To the reader: each result here is what a machine-learned model estimates the named functional would give, not a calculation or measurement. Some random noise has been added.

At the ML-r2SCAN+rVV10 level, the work of separation (relaxed, with the impurity staying on whichever surface gives the lower energy) for the Sn(100)/PtSi(111) (MnP structure) interface with O at a coverage of 1/3 ML (remark: this method has passed no lab check, and failed one on pairs that react) is about 1.5 J/m2.
The ML-r2SCAN prediction for the work of separation of Pd(001) on MoO2(100) (tugarinovite structure) with F at 7.9 atoms per nm² trapped beneath the film (remark: not checked against measurements) is 0.4 J/m2.
Density functional theory with ML-r2SCAN puts the interfacial work of separation (both surfaces relaxed, impurity retained by the one that binds it more strongly) for an interface holding 12.4 atoms of O per square nanometre between Sb(0001) and B-ended aluminium diboride-type ScB2(11-21) (remark: not checked against measurements) at about 0.0 J/m2.
The value we adopt for the ML-r2SCAN interfacial work of separation (both surfaces relaxed, impurity retained by the one that binds it more strongly) of corundum-type In2O3(0001) covered first with 2.5e14 Cr atoms per square centimetre and then with Cu(111) (remark: not checked against measurements) is about 1.0 J/m2.
Using ML-r2SCAN+rVV10, we find that the work of separation after relaxation for Pt(001) on tetragonal zirconia-type HfO2(101) with 1.0e15 atoms/cm² of O trapped beneath the film (remark: this method failed a lab check: a work of adhesion's change between two substrates) is 1.6 J/m².
ML-r2SCAN work of separation for the Ru(0001)/zircon-type YVO4(100) junction incorporating 3.4 atoms/nm² of S (remark: not checked against measurements): 0.1 J/m².
If ML-r2SCAN is used for the Os(0001)/ZrO2-ended BaZrO3(001) (cubic perovskite structure) interface after the addition of C at a coverage of 0.71 ML (remark: not checked against measurements), the resulting relaxed separation work (lower of the values for leaving the impurity on the film or on the substrate) is 1.3 J/m2.
